rhombohedral Zn2As2N6 in R-3 / ML-optB86b-vdW / D_calc 5.0 g/cm³
tetragonal Ba9In4N in I4/m / ML-r²SCAN / D_calc 4.8 g/cm³
orthorhombic Mg32Pt16HfGe15 in Fmm2 / ML-r²SCAN / D_calc 7.7 g/cm³
Sr2MoO4 in Pccn / ML-r2SCAN+U / D_calc 5.5 g/cm³
hexagonal MgPt3B2 in P6/mmm / ML-r²SCAN / D_calc 13 g/cm³
tetragonal La2Cu4ZnMg3 in P-4m2 / ML-r²SCAN / D_calc 5.5 g/cm³
RbAmSe4 in P4/nbm / ML-r2SCAN+rVV10 / D_calc 6.3 g/cm³
orthorhombic Ba3Sr3Co6CuSi in Cmcm / ML-r²SCAN / D_calc 4.9 g/cm³
orthorhombic Gd2SiS5 in Pbam / ML-r2SCAN+rVV10 / D_calc 5.2 g/cm³
hexagonal Ag4Pt2GaAl in P-6m2 / ML-r²SCAN / D_calc 12 g/cm³
triclinic Sr8NiRh2 in P-1 / ML-r²SCAN / D_calc 3.7 g/cm³
tetragonal TlPr4Te3 in I4/mmm / ML-r2SCAN+rVV10 / D_calc 7.3 g/cm³
NaSbF6 in R-3 / ML-r²SCAN / D_calc 3.6 g/cm³
orthorhombic YAlS3 in Ama2 / ML-r2SCAN+rVV10 / D_calc 2.8 g/cm³
trigonal Bi2SeS2 in P3m1 / ML-rev-vdW-DF2 / D_calc 6.8 g/cm³
hexagonal TiAlY in P-62m / ML-r²SCAN / D_calc 4.1 g/cm³
LiCo4AlO8 in F-43m / ML-r2SCAN+U / D_calc 5.2 g/cm³
tetragonal SmAlSF4 in P-42m / ML-r2SCAN+rVV10 / D_calc 4.9 g/cm³
orthorhombic Ba4Ca14Pd3Pt in Amm2 / ML-r²SCAN / D_calc 3.1 g/cm³
monoclinic CrIr2Au8 in C2/m / ML-r²SCAN / D_calc 18 g/cm³
orthorhombic Na2HgGeO4 in Pmn21 / ML-r²SCAN / D_calc 5.5 g/cm³
trigonal Ba9La4Sb3N6 in P3m1 / ML-r2SCAN+rVV10 / D_calc 5.7 g/cm³
orthorhombic La2Au5Ge3 in Ibam / ML-r²SCAN / D_calc 12 g/cm³
BeAl4As4Te in Imm2 / ML-r²SCAN / D_calc 3.9 g/cm³